Machine-learning estimates, not calculations

[ML-HSE06] SiC [F-43m], Co migration by the interstitial mechanism, 3C, charge +1: migration barrier = 2.81 eV
[ML-estimated HSE06] ordered Hf0.5Zr0.5O2 [Pc], Zr-site vacancy paired with a Mg substitutional on Zr, atomically ordered alloy: pair binding energy (Mg_Zr′′ + V_Zr′′′′ ⇌ (Mg_Zr-V_Zr)′′′′′′, > 0 is attractive) = -0.88 eV
[surrogate HSE06] silicon (Si), Na in an interstitial position paired with O on a lattice site: pair binding energy (n-type limit, EF = Ec, > 0 is attractive) = 1.44 eV
[estimated HSE06] sinoite (disilicon dinitride oxide), Na in an interstitial position paired with Fe in an interstitial position: pair binding energy (Fe_i^× + Na_i^• ⇌ (Fe_i-Na_i)^•, > 0 is attractive) = 0.38 eV
[ML-HSE06] rhombohedral perovskite lanthanum aluminate, Zr substitutional on La paired with a C substitutional on O: pair binding energy (EF = Ev + Eg/2, > 0 is attractive) = 0.71 eV
[ML-HSE06] rutile GeO2 [P42/mnm], Ta on Ge's site next to interstitial Mn (remark: shallow levels aren't counted): ε(5+/4+) − Ev = 0.16 eV
[ML-estimated HSE06] monoclinic hafnium oxide, Mg substitutional on Hf paired with a Be substitutional on Hf: pair binding energy (neutral pair from neutral constituents, > 0 is attractive) = 1.46 eV
[ML-HSE06] zirconium silicate (ZrSiO4) [I41/amd], K in an interstitial position paired with a Li substitutional on Si (remark: shallow levels aren't counted): Ec − ε(1+/0) = 5.27 eV